Estimates, from a fitted model

For each compound: ML-estimated band gap [eV]; ML-estimated volume per atom [Å³]; ML-estimated compression modulus [GPa]
SmHO2 = 5.2 11.7 101
ytterbium bismuth samarium selenide YbBi0.01Sm0.99Se3 = 1.3 25 71
K1.25As7.25Zn0.6Pb2.9O15 = 3.2 16.7 31.7
Cs0.8K1.2NbAgS4 = 2.6 30 17.8
C0.95N0.05 = 1.8 9.0 115
Cu0.42Bi2Se2.85S0.15 = 0.63 27 41.7
Rb2AgBr1.25F0.75I = 3.2 32 18.9
cesium erbium cadmium sulfide CsErCdS3 = 3.2 28 30.7
potassium barium gold sulfide K2BaAu2S11 = 2.1 26 19.5
sodium tin sulfide Na2Sn2S5 = 2.2 23 30.7
Ga0.98In0.02As0.059Sb0.941 (F-43m) = 0.65 28 57
bismuth barium indium oxide BiBaInO5 = 2.1 15.1 108
ZnAg2GeS4 = 2.5 21 62
Ba3YbB1.8Er1.2Se9 = 1.8 27 43.0
cesium aluminum selenide CsAlSe2 = 3.7 34 15.8
Na2Zn(GeTe3)2 = 1.1 31 20.7
GeF3 = 5.7 14.8 24.2
magnesium nickel bismuth telluride Mg1.5Ni1.5Bi2Te6 = 0.19 28 37.1
cesium sodium manganese hydride CsNaMnH9 = 3.0 12.7 17.2
Hg0.98Mg0.02S = 1.6 24 35.3
Be2Sn0.8Si0.2O4 = 5.3 9.3 183
BaSi0.6Bi1.4 = 0.10 37 33.5
AgZn(AsS3)2 = 2.0 22 27.2
ScAgP2Se5.95S0.05 = 1.6 24 32.2